Estimates, from a fitted model

compound | ML-estimated zero-frequency dielectric constant
Ba5Yb2Ga2Co2O14, 16.9
AuTiTaO6, 33.8
LaInS3, 22.1
ZrCuCl4, 9.4
dibarium germanate (Ba2GeO4), 14.3
ZnO0.42S0.58, 9.0
Co0.13Ba2.87O4, 18.7
SmPO3, 12.4
Nb1.9Ta0.1O5, 40.5
Mg2Cu(PO4)2, 6.3
Cd0.95Co0.05O2H0.24, 11.7
SrPtO3, 13.5
K2C2O3.5Cu0.5, 5.4
CO5Zn3, 9.8
cubic barium cuprate (BaCuO2) (Fm-3m), 14.7
cupric selenate (CuSeO4), 8.0
Cl0.02Ba1.98TbNbCe0.018O6.036, 41.1
NaTaTeO6, 17.5
K3C, 8.2
KNb2LaO7, 58
Ba1.92Nd0.04Ce0.036La0.004MgGe2O7, 8.8
HoTaGeO6, 19.0
Gd3IrO6, 15.2
V2Cd2H4O9, 9.3
rhombohedral CdBr0.1Cl1.9 (R-3m), 8.1
KNdO2, 13.8
Ba6Zr3H4O14, 18.0
Sr2NdNbO6, 30.7
ZrSb2CoO8, 14.5
NbHS3, 15.7
Sr3LaV3O12, 11.0
orthorhombic Hf3TiO8 (Pbcn), 26.5